# Values estimated by a neural network for real and hypothetical materials

We ran ML-hybrid DFT (HSE06) on amorphous tantalum silicon lanthanum oxynitride (Si/(Ta+Si+La) = 0.33, La/(Ta+Si+La) = 0.14, N/(N+O) = 0.2) (remark: a learned potential made the glass) and found that its estimated band gap Eg including band-tail states is 3.81 eV.

We ran ML-HSE06 + SOC on the InₓGa₁₋ₓAs (x = 0.5625)/Hg₀.₅Cd₀.₅S₀.₆₂₅Se₀.₃₇₅ heterojunction on GaAs(001) (remark: this method failed a lab check) and found that its valence band lineup (first layer measured from the second layer) is 0.73 eV.

We ran ML-HSE06 + SOC on the AlₓGa₁₋ₓAs (x = 0.75)/InₓGa₁₋ₓP (x = 0.125) heterojunction on GaAs(110) (remark: this method failed a lab check) and found that its valence band lineup (first layer measured from the second layer) is -0.06 eV.

We ran ML-DFT (r2SCAN) on Sc3AgSiS7 [P63] (remark: without LO-TO splitting) and found that its top zone-centre optical mode is 549 1/cm.

We ran ML-r2SCAN+rVV10 on trigonal SrMg₂Sb₂(101̄1)/tetragonal SnO₂(101), fit 3 (remark: this method failed a lab check) and found that its work of separation is 1.37 J m⁻².

When Hf₂CBi [P6₃/mmc, #194] is calculated with ML-DFT (r2SCAN), the shear elastic modulus is 57 GPa.

We ran ML-r2SCAN+rVV10 with HSE06 band edges on a cubic ThN(100) contact on tetragonal BaHI(001) (remark: this method failed a lab check) and found that its Schottky barrier Φn is 0.07 eV.

We ran ML-DFT (r2SCAN) on TiNi₂Ga deposited on AlGaSb₂(110) and found that its γ_int is 0.72 J m⁻².